Approximate values from a learned model for real and hypothetical materials:

ML-r2SCAN+rVV10 gives Ba2NF (R-3m) a highest zone-centre LO frequency of 431 cm⁻¹.
ML-r²SCAN predicts that Sr3Rh4Y4 (I-43m) has a characteristic Debye temperature Θ of 210 K.
ML-r2SCAN+rVV10 and r2SCAN gives monoclinic InS2 (C2/m) an average energy of the polar longitudinal-optic modes of 30.4 meV.
ML-r2SCAN+rVV10 with HSE06 band edges predicts that RuB2(110)/BaO(100) (remark: this method failed a lab check) has a p-type SBH of 1.16 eV.